Properties predicted by machine learning for real and hypothetical materials (not simulated directly)

Formula  Space group  Functional  Longitudinal acoustic velocity [km/s]
BaAu  Cmcm  ML-r2SCAN  2.51
hexagonal Mg2SiMoN4  P-6m2  ML-r2SCAN  9.74
orthorhombic SrCaMgCu3Ge4  Cmcm  ML-r2SCAN  4.74
orthorhombic MgBeSb4  F222  ML-r²SCAN+rVV10  3.72